Estimates, from a fitted model

# ML-estimated highest phonon frequency [cm⁻¹]; ML-estimated formation enthalpy [eV/atom]
NaY(MoO4)2 = 906 -2.53
Ti(NiO2)2 = 739 -2.13
Ba1.724H0.9788F1.4682Cl = 772 -2.88
As2 Mn3 S6 (P-31c) = 386 -0.62
CaSi2B1.5Ga0.5O8 = 1219 -3.04
Ba2 N4 Sr1 W1 = 871 -1.08
AlCr3B4O12 = 1271 -2.65
C6 Cd1 Cs2 Na1 O6 = 1917 -1.10
Cl3 Cr2 H9 Mn1 Se2 = 2068 -0.46
C3 Li1 = 2033 0.05
ZrSiTe4 = 391 -0.63
Hg1 Sb2 Sr2 = 159 -0.84
ZnAl2Se0.03S3.97 (I-4) = 445 -1.29
Os0.3Mn1.7P = 435 -0.51
TbSeI = 200 -1.92
H2 Se1 Si3 = 2047 -0.10